Machine-learning estimates for known or invented materials.

CuAu(101) bonded to Sr-terminated SrHfO<sub>3</sub>(010) (orthorhombic perovskite type) by ML-r2SCAN+rVV10 (remark: this method failed a lab check) -> ideal work of separation (W<sub>sep</sub>) 0.89 J/m^2
Li<sub>2</sub>ZnSiTe<sub>4</sub> in I-42m, point defect Zn<sub>Si</sub> by ML-r2SCAN+rVV10 with HSE06 band edges (remark: further charges may be stable) -> trap level E<sub>t</sub> − E<sub>v</sub> (0/−) 0.44 eV
amorphous calcium-boron (66 at.% Ca and 34 at.% B) by ML-DFT-r2SCAN (remark: a learned potential made the glass) -> formation energy -0.12 eV per atom
TiTe3O8 in P21212 by ML-DFT-HSE06 -> electronic part of the relative permittivity (ε<sub>el</sub>) 4.54